Note: every value here is a machine-learned estimate of the named method's result; none was calculated or measured. Some random noise has been added.

The table lists the ML-predicted HSE06 stepwise interstitial binding energy for the Mn interstitial attached to a vacancy decorated with one Sn on adjacent substitutional sites in silicon (remark: all defects neutral) as 2.7 eV.
With the ML-predicted HSE06 functional, the defect-defect binding energy for a defect pair in Si with Li occupying one Si site next to one Ti atom in an interstitial position (remark: all defects neutral) works out to 2.8 eV.
Checked the ML-predicted HSE06 association energy (energy released on pairing, with all species neutral) for the nearest-neighbour pair of substitutional Ge and a single Co interstitial in silicon and got 0.3 eV.
Question: For a single Zr interstitial attached to a dopant-vacancy complex of composition GeV in silicon (remark: all defects neutral), what is the binding energy of the added interstitial in ML-predicted HSE06? Answer: about 3.4 eV.
For the nearest-neighbour pair of Na on the Ge sublattice and the Mg_Ge substitutional defect in SiGe, ordered as zinc blende (the real alloy is random), the pairing energy (isolated neutral defects minus neutral pair, positive if bound) at the ML-predicted HSE06 level of theory is about 1.2 eV.
The defect-pair binding energy that ML-predicted HSE06 assigns to a pair of adjacent defects in germanium comprising a substitutional Co atom and Pd on a host lattice site (remark: all defects neutral) is 0.3 eV.
The ML-predicted HSE06 number for the pair dissociation energy (energy needed to split the neutral pair into isolated neutral defects) of the Te-on-Si substitution with substitutional Y as its nearest neighbour in Si (Fd-3m) is about 2.5 eV.
What does ML-predicted HSE06 give for the neutral complex binding energy of substitutional Zn on the Si site immediately neighbouring interstitial Au in SiGe (F-43m)? about 1.5 eV.
Note on a monovacancy with two S substituted in its first shell in Ge after capturing the Cr_i defect: interstitial binding energy (relative to the existing neutral cluster and a distant neutral interstitial, positive if bound) with ML-predicted HSE06 is 2.6 eV.
